{"formula": "orthorhombic Ba2HgThS5", "sg": "Cmc21", "xc": "ML-r²SCAN, of the electrons alone, at long wavelengths", "birefringence": 0.132}
{"formula": "monoclinic La3Lu2Ta2InO14", "sg": "C2/c", "xc": "ML-r²SCAN, of the electrons alone, at long wavelengths", "birefringence": 0.038}
{"formula": "BaZnMo2O8", "sg": "P-3m1", "xc": "ML-DFT-HSE06", "birefringence": 0.031}
{"formula": "La2Nb4InBi3Mo2O24", "sg": "P1", "xc": "ML-DFT-HSE06", "birefringence": 0.094}
{"formula": "cubic Be2GeO4", "sg": "Fd-3m", "xc": "ML-r²SCAN0, of the electrons alone, at long wavelengths", "birefringence": 0.000}
{"formula": "orthorhombic Ca3F4", "sg": "Fdd2", "xc": "ML-DFT-r2SCAN", "birefringence": 0.341}
{"formula": "Mn(YF4)F", "sg": "C2/c", "xc": "ML-r²SCAN+U and HSE06", "birefringence": 0.023}
{"formula": "monoclinic ZnBe4(CO2)5", "sg": "C2", "xc": "ML-r²SCANh, of the electrons alone, at long wavelengths", "birefringence": 0.173}
{"formula": "ErBi2O4At", "sg": "P4/mmm", "xc": "ML-DFT-HSE06", "birefringence": 0.179}
{"formula": "orthorhombic barium hydride", "sg": "Pnma", "xc": "ML-DFT-r2SCAN", "birefringence": 0.040}
{"formula": "Co3B7O13Cl", "sg": "P4/mbm", "xc": "ML-DFT-HSE06", "birefringence": 0.013}
{"formula": "monoclinic InN3O9", "sg": "Cc", "xc": "ML-DFT-HSE06", "birefringence": 0.048}
{"formula": "monoclinic lithium gadolinium tungstate", "sg": "C2/c", "xc": "ML-DFT-HSE06", "birefringence": 0.081}
{"formula": "rhombohedral Nb2Ru3Ge2", "sg": "R3m", "xc": "ML-DFT-HSE06", "birefringence": 0.076}
{"formula": "tetragonal Sc7Ta7WO31", "sg": "I41/a", "xc": "ML-DFT-HSE06", "birefringence": 0.038}
{"formula": "orthorhombic Ba2ZnBiSb", "sg": "Cmc21", "xc": "ML-r²SCAN and r²SCAN+rVV10", "birefringence": 0.196}
{"formula": "trigonal Hf2GeO6", "sg": "P321", "xc": "ML-r²SCAN+U and HSE06", "birefringence": 0.044}
{"formula": "triclinic Cr3BSbO9", "sg": "P-1", "xc": "ML-DFT-r2SCAN", "birefringence": 0.193}
{"formula": "orthorhombic Ag2GeTeSe2", "sg": "Imm2", "xc": "ML-r²SCAN and r²SCAN+rVV10", "birefringence": 0.334}
{"formula": "RbInW2O8", "sg": "P-3m1", "xc": "ML-DFT-HSE06", "birefringence": 0.040}
{"formula": "triclinic InS2", "sg": "P-1", "xc": "ML-r²SCAN and r²SCAN+rVV10", "birefringence": 0.336}
{"formula": "orthorhombic HoAgTe2", "sg": "P212121", "xc": "ML-DFT-HSE06", "birefringence": 0.130}
{"formula": "rhombohedral SrSn4(AsO4)6", "sg": "R-3", "xc": "ML-DFT-HSE06", "birefringence": 0.013}
{"formula": "monoclinic Sr3Mo2O9", "sg": "C2/c", "xc": "ML-HSE06, of the electrons alone, at long wavelengths", "birefringence": 0.095}